Estimated by a model fitted to DFT

Pt2Si(112) (I4/mmm) on top of Ti3InN(100) (Pm-3m) by ML-r2SCAN+rVV10 => work of separation 3.5 J/m²
MoP(10-10) (P-6m2) on top of PtP2(110) (Pa-3) by ML-r2SCAN+rVV10 (remark: this method failed a lab check: work of separation) => work of separation 1.8 J/m²
Pm-3m HoMg(110) on Pnma Ir2Si(010) by ML-r2SCAN+rVV10 => work of separation 3.9 J/m²
Ti3SiC2(10-12) (P63/mmc) on top of Zr3O(11-23) (R-3c) by ML-r2SCAN+rVV10 => work of separation 3.7 J/m²